Rough figures, taken from calculations and perturbed at random

formula, space group, case, theory, remark, binding energy (positive if they attract) (S_As(+1) + S_As(+1) + 2 e⁻ → S_As–S_As(0)) [eV]
zinc-blende gallium arsenide, "F-43m, cubic", S_As–S_As, approximate HSE, the host may rearrange around S_As–S_As(0), 0.06